Approximate values: calculated results with some random noise added.

The value we adopt for the approximate r2SCAN 3D migration barrier of Ta migration by the interstitial mechanism in CdTe (F-43m, zinc-blende, charge +2, unpaired electrons: 3) (remark: The search reached its limit of time before it had tried every likely hop, so a lower path is likelier than usual; If the spin changes on the way, to 1 unpaired electrons, the barrier in r2SCAN could be as low as 0.87 eV) is about 0.9 eV.
In this work, the bulk-to-interface segregation energy ΔE_seg (GaAs bulk reference) for Se in place of As at the interface of Al0.25Ga0.75As on GaAs(001) (1.56×10¹⁴ per cm²) at the approximate HSE06 level is about -0.03 eV.
With approximate r2SCAN (VASP, relaxed), the energy change on segregation from the bulk for an atom of carbon inserted among 1 Ti and 4 Si neighbours in a void of the amorphous Ti0.50Si0.50 contact film on Si (sample no. 2, site no. 3) is -0.8 eV.
In this work, the energy change on segregation from the bulk for sample 9 of the contact of amorphous Ti0.50(Si,Ge)0.50 on Si0.5Ge0.5 with Ge replaced by P at plane 2, site 3 (2 Ge and 2 Si neighbours) at the approximate HSE06 + SOC level is about -0.48 eV.
Modelling a HfH2 (101)/Nb2O5 (001) stack (remark: this method failed a lab check: work of separation) with approximate r2SCAN+rVV10, one finds that the ideal work of separation is about 1.7 J/m².
